Estimates for ideal, clean interfaces

Calculations on the cubic MgAg (100)/cubic SiC<sub>2</sub>N<sub>4</sub> (100) interface with surrogate r²SCAN+rVV10 (remark: this method failed a lab check: work of separation) yield a work of separation per unit area of 1.58 J m-2.
With surrogate r²SCAN+rVV10, we obtain for the hexagonal Ti (10-10)/orthorhombic Sn<sub>2</sub>S<sub>3</sub> (001) interface (remark: this method failed a lab check: work of separation) a work of separation per unit area of 4.15 J m-2.